Machine-learning estimates, not calculations

[ML-estimated r²SCAN+rVV10] Fm-3m Pt(111) on R-3m KLaS2(10-11) (remark: this method failed a lab check: work of separation): work of separation W_sep = 1.29 J m-2
[ML-estimated r²SCAN+rVV10] Fm-3m TiC(100) on Pm-3m NbIr3(100): work of separation W_sep = 4.09 J m-2
[ML-estimated r²SCAN+rVV10] TlInS2 (0001) covered by Si (111): work of separation W_sep = 0.77 J m-2
[ML-estimated r²SCAN+rVV10] P-6m2 MoP(10-11) on P63/mmc V2GaC(10-10): work of separation W_sep = 2.22 J m-2
[ML-estimated r²SCAN+rVV10] Pm-3m MgPd(110) on Imm2 Cu2SnTe3(121): work of separation W_sep = 1.4 J m-2
[ML-estimated r²SCAN+rVV10] MgI2 (0001) covered by rhombohedral GeTe (11-20): work of separation W_sep = 0.18 J m-2
[ML-estimated r²SCAN+rVV10] AlNbO4 (001) covered by ZrS3 (001): work of separation W_sep = 0.25 J m-2
[ML-estimated r²SCAN+rVV10] ZnSb2O6 (100) covered by Xe (100): work of separation W_sep = 0.22 J m-2
[ML-estimated r²SCAN+rVV10] BaSnO3 (110) covered by cubic C (110): work of separation W_sep = 2.39 J m-2
[ML-estimated r²SCAN+rVV10] orthorhombic BiVO4 (010) covered by Li (110) (remark: this method failed a lab check: work of separation): work of separation W_sep = 1.79 J m-2
[ML-estimated r²SCAN+rVV10] R-3m PtCoO2(01-12) on I4/mmm Pt2Si(112): work of separation W_sep = 2.03 J m-2
[ML-estimated r²SCAN+rVV10] Ir (111) on TiSi2 (010) (C49 type) (remark: this method has passed no lab check, and failed one on pairs that react): work of separation W_sep = 4.64 J m-2